Machine-learned estimates follow: all values approximate what the named method would give, and none is a calculation or measurement. Some random noise has been added.

For the Ru(0001)/MoO₂(1̄01) stack with 9.9e14 atoms/cm² of carbon between the layers (remark: this method has passed no lab check, and failed one on pairs that react), ML-predicted r2SCAN+rVV10 gives the relaxed separation work (lower of the values for leaving the impurity on the film or on the substrate) as 2.55 J m⁻².
According to ML-predicted hybrid DFT (HSE06), the binding energy (neutral pair from neutral constituents, isolated defects minus complex) for a defect pair of H at the Ge position and vanadium at an interstitial site in zinc-blende Si0.5Ge0.5 (ordered mixed crystal) equals 3.4 eV.
The entry for a defect pair of a Br dopant on an As site and a Cd dopant on an Al site in aluminium arsenide (AlAs) records the ML-predicted hybrid DFT (HSE06) association energy for neutral pair from neutral constituents (positive = bound) as about 2.6 eV.
Within the ML-predicted hybrid DFT (HSE06) approximation, the binding energy (positive if they attract) (between neutral defects) for a pair made of an interstitial Ti atom and an interstitial Cl atom in cubic In<sub>2</sub>O<sub>3</sub> takes the value about 4.46 eV.
For boron at a site normally held by Ge sitting between the TaMoN film and the Ge(100) surface (remark: an idealized interface), the segregation energy per atom (most stable interface position minus a position inside the semiconductor) at the ML-predicted DFT (r2SCAN) level of theory is about -0.46 eV.
In the ML-predicted DFT (r2SCAN) description of IrO₂(101) covered first with 3.1 sulfur atoms per square nanometre and then with Ag(001) (remark: not checked against measurements), the interfacial work of separation is about 0.86 J m⁻².
With the ML-predicted hybrid DFT (HSE06) functional, the complex binding energy (neutral defects, > 0 is attractive) for the (Fe_Ge + Ptᵢ) complex in zinc-blende SiGe (ordered arrangement of the alloy atoms) works out to about 1.6 eV.
Density functional theory with ML-predicted hybrid DFT (HSE06) puts the vacancy-dopant cluster binding energy (amount by which the neutral cluster lies below all its isolated neutral parts) for a monovacancy with two S and two Zn substituted in its first shell in diamond-cubic Ge (Fd-3m, No. 227) at 6.30 eV.
Modelling the tantalum interstitial at an interface site in the CuGa₂ (relaxed from COD 1524302)/Si(111) stack (remark: an idealized interface) with ML-predicted DFT (r2SCAN), one finds that the interfacial segregation energy (energy at the preferred interface site, taking the semiconductor interior as zero) is about -2.18 eV.
The short answer is that the ML-predicted r2SCAN+rVV10 relaxed work of separation (cost per unit area of detaching the film, with the impurity on the more favourable face) for Fe(110) on Zr-terminated ZrB₂(0001) with 11.5 atoms of oxygen per square nanometre trapped beneath the film (remark: this method has passed no lab check, and failed one on pairs that react) is 1.1 J m⁻².
The relaxed work of separation for Al(111) deposited over chlorine at an areal density of 9.6 nm^-2 on VB(101) (remark: this method has passed no lab check, and failed one on pairs that react), according to ML-predicted r2SCAN+rVV10, is 0.6 J m⁻².
Next is Br on Si's site next to W on Si's site in zinc-blende SiGe (F-43m, an ordered alloy), where ML-predicted hybrid DFT (HSE06) puts the E_bind (energy released on pairing) for neutral defects at 1.8 eV.
